Estimates from a network trained on simulations for materials that may not exist (not simulated directly).

ML-DFT-r2SCAN run on C₆H₁₆FeN₂O₆P₂ (P-1, triclinic) (remark: without LO-TO splitting) finished: maximum zone-center phonon frequency (no LO-TO splitting) = 3322 1/cm
ML-r2SCAN+rVV10 run on Be₂GeS₄ (I-42m, tetragonal), (101) face finished: ionisation energy = 6.68 eV
an ML model of a dielectric-dependent hybrid with spin–orbit coupling run on junction between β-Ga₁.₅Al₀.₅O₃ and β-Al₁.₂₅In₀.₂₅Ga₀.₅O₃ (substrate: β-Al₀.₇₅In₀.₂₅GaO₃(010)) (remark: this method failed a lab check) finished: conduction band discontinuity ΔE_c (positive if higher in the second layer) = 0.26 eV
ML-r2SCAN with HSE06's shift run on glassy K₆₄Sb₂Se₂₂Te₁₂ (remark: a learned potential made the glass; this method failed a lab check) finished: estimated Tauc band gap = 2.03 eV